| crystal | symmetry | system | theory | remark | result |
|---|---|---|---|---|---|
| Ni2Te12Se13O13 | P21/m | - | ML-r2SCAN+U | without LO-TO splitting | highest zone-center phonon 678 cm⁻¹ |
| Li8Cu7AuO24 | P1 | copper interstitial migration, ion charge: 1, path: the easiest | ML-r2SCAN on a learned potential's paths | - | migration barrier 0.65 eV |